Estimates, from a fitted model

For each compound: ML-estimated dielectric constant; ML-estimated melting point [kelvins]; ML-estimated bandgap [eV]
Be0.2Mg0.8O 9.8, 2480, 7.8
Cr3Ag2O10 9.1, 745, 1.6
BaMgV2O7 10.2, 1279, 3.0
Ca2BeGe2O7 12.9, 1661, 5.6
Sr3MgV2O9 (Pm-3m) 23.4, 1827, 2.7
Sr5Te5O14 9.2, 1337, 3.7
SrV4O11 14.4, 1263, 1.6
Pr2MnCuO6 21.0, 1800, 1.1